# ML estimates for possibly hypothetical materials

Task: estimate the ML-r²SCAN+rVV10 result for Ca and Bi on each other's sites in Ca8BeZn7Bi8 (C2/m) (charge: 0).
Answer: defect formation energy E_form of a closely spaced antisite pair 2.66 eV

Task: estimate the ML-DFT-r2SCAN result for Ba and Y on each other's sites in BaY2In3 (P4/mmm) (charge: 0).
Answer: defect formation energy E_form of a closely spaced antisite pair 0.81 eV

Task: estimate the ML-DFT-r2SCAN result for the Si–Au exchange defect in Au2Sc5Si2 (P3m1, trigonal) (charge: 0).
Answer: defect formation energy E_form of a closely spaced antisite pair 0.39 eV

Q: What does ML-DFT-r2SCAN give for the Cr–Nb exchange defect in NbCrMg2N4 (P2/m, monoclinic) (charge: 0)?
A: The defect formation energy E_form of a closely spaced antisite pair is -0.46 eV.

Task: estimate the ML-DFT-r2SCAN result for the Ru–Y exchange defect in Ru2BiYO7 (Imma, orthorhombic) (charge: 0).
Answer: defect formation energy E_form of a closely spaced antisite pair 2.65 eV

Task: estimate the ML-DFT-r2SCAN result for Ge and Pr on each other's sites in PrV3Ni4Ge4 (I41md) (charge: 0).
Answer: defect formation energy E_form of a closely spaced antisite pair 3.97 eV

Q: What does ML-r²SCAN+U give for V and Cu on each other's sites in Cu2VO4(OH) (P212121) (charge: 0)?
A: The defect formation energy E_form of a closely spaced antisite pair is 2.49 eV.

Task: estimate the ML-DFT-r2SCAN result for the Ta–Y exchange defect in TaY3O7 (P-1, triclinic) (charge: 0).
Answer: defect formation energy E_form of a closely spaced antisite pair 1.38 eV

Task: estimate the ML-DFT-r2SCAN result for the Sb–Th exchange defect in AgThSbO (P4/nmm, tetragonal) (charge: 0).
Answer: defect formation energy E_form of a closely spaced antisite pair 6.65 eV

Q: What does ML-DFT-r2SCAN give for the La–Sc exchange defect in In3Sc5La (P6_3/mcm, hexagonal) (charge: 0)?
A: The defect formation energy E_form of a closely spaced antisite pair is 0.60 eV.

Task: estimate the ML-DFT-r2SCAN result for the Rh–Si exchange defect in Rh2La3Si3 (Cmcm, orthorhombic) (charge: 0).
Answer: defect formation energy E_form of a closely spaced antisite pair 1.03 eV

Q: What does ML-DFT-r2SCAN give for Sc and Sn on each other's sites in ScMo6Sn6 (P6/mmm) (charge: 0)?
A: The defect formation energy E_form of a closely spaced antisite pair is 1.39 eV.